Estimated by a model fitted to DFT

| Crystal | Case | Theory | Remark | Charge-state transition level (+1/0) under the CBM [eV] |
|---|---|---|---|---|
| beta-silicon nitride | Hf–Li defect pair (HfSi–LiSi) | ML-DFT-HSE06 | shallow levels aren't counted | 5.47 |